Properties predicted by machine learning (not first-principles results):

Compound  Symmetry  System  Method  Result
monoclinic CoO$_4$Sb  No. 15  carriers: holes  ML-HSE06 with spin-orbit coupling where it matters, averaged at 300 K, over all directions  mean hole mass in HSE06 3.17 mₑ
cubic Ca$_2$EuO$_6$Sb  No. 225  -  ML-DFT (r2SCAN)  hole mass 2.63 m_e
Rb2TiBr5  Pmmm  -  ML-r2SCAN+U+rVV10  hole mass 8.8 m_e
orthorhombic BaIn$_2$Se$_2$Te$_2$  No. 66  -  ML-r2SCAN+rVV10  hole mass 0.75 m_e